amorphous GaSe (atomic ratio Ga:Se = 27:73)
functional: ML-r²SCAN+rVV10
remark: a learned potential made the glass
density: 4.53 g/cm^3

amorphous Si83Al17 oxynitride with 71% N
functional: ML-r²SCAN+rVV10
remark: a learned potential made the glass
density: 2.95 g/cm^3

amorphous TiCoSiB (atomic ratio Ti:Co:Si:B = 73:9:3:15)
functional: ML-r²SCAN
remark: a learned potential made the glass
density: 4.89 g/cm^3

amorphous La60Ba30Nb10 oxide
functional: ML-r²SCAN+rVV10
remark: a learned potential made the glass
density: 5.78 g/cm^3

amorphous InSbSe (atomic ratio In:Sb:Se = 58:14:28)
functional: ML-r²SCAN+rVV10
remark: a learned potential made the glass
density: 6.16 g/cm^3

amorphous Zr69Ta25Bi6 oxide
functional: ML-r²SCAN+rVV10
remark: a learned potential made the glass
density: 6.46 g/cm^3

amorphous Ge<sub>14.3</sub>Ti<sub>11.3</sub>Si<sub>7.7</sub>O<sub>66.7</sub>
functional: ML-r²SCAN+rVV10
remark: a learned potential made the glass
density: 3.32 g/cm^3

amorphous Ag77In14W9 oxide
functional: ML-r²SCAN+rVV10
remark: a learned potential made the glass
density: 7.56 g/cm^3

amorphous Ta<sub>15.1</sub>Ge<sub>12.2</sub>Zn<sub>2.6</sub>Al<sub>2.2</sub>O<sub>67.9</sub>
functional: ML-r²SCAN+rVV10
remark: a learned potential made the glass
density: 5.91 g/cm^3

amorphous Ti<sub>14.8</sub>Hf<sub>12.8</sub>Al<sub>6.9</sub>O<sub>65.5</sub>
functional: ML-r²SCAN+rVV10
remark: a learned potential made the glass
density: 6.09 g/cm^3

amorphous Si73Bi21Mg6 oxynitride with 50% N
functional: ML-r²SCAN+rVV10
remark: a learned potential made the glass
density: 4.16 g/cm^3

amorphous Fe56B31Ga13
functional: ML-r²SCAN
remark: a learned potential made the glass
density: 7.13 g/cm^3